Machine-learning estimates, not calculations

{"formula": "P63/mmc Cr2AlC(0001) on Fddd TiSi2(111)", "xc": "surrogate r2SCAN+rVV10", "work of separation [J/m²]": 4.19}
{"formula": "I4/mmm In(001) on Pnnm RuSb2(110)", "xc": "surrogate r2SCAN+rVV10", "remark": "this method failed a lab check: work of separation", "work of separation [J/m²]": 1.26}
{"formula": "C2/m Pt3Si(110) on Pm-3m NdCd(110)", "xc": "surrogate r2SCAN+rVV10", "work of separation [J/m²]": 3.37}
{"formula": "cubic TaN(100)/orthorhombic CaSO4(010) interface", "xc": "surrogate r2SCAN+rVV10", "remark": "this method failed a lab check: work of separation", "work of separation [J/m²]": 0.95}
{"formula": "antifluorite Ir2P(110)/bcc Na(110) interface", "xc": "surrogate r2SCAN+rVV10", "work of separation [J/m²]": 1.94}
{"formula": "tetragonal CuInSe2(110)/cubic YNiBi(110) interface", "xc": "surrogate r2SCAN+rVV10", "work of separation [J/m²]": 1.36}
{"formula": "fcc Rh(100)/α-Ga(100) interface", "xc": "surrogate r2SCAN+rVV10", "work of separation [J/m²]": 4.43}
{"formula": "tetragonal Zr3Ge(100)/orthorhombic Sr3Sn2O7(100) interface", "xc": "surrogate r2SCAN+rVV10", "remark": "this method failed a lab check: work of separation", "work of separation [J/m²]": 2.01}